According to ML-r²SCAN+rVV10, Cr(110) on B-ended HfB2(0001) (aluminium diboride structure) (remark: this method failed a lab check) has a work of separation of 5.7 J/m². According to ML-r²SCAN+rVV10, a Cu(001) coating on Pd-terminated PdCoO$_2$(0001) (remark: this method failed a lab check) has a work of separation of 4.2 J/m².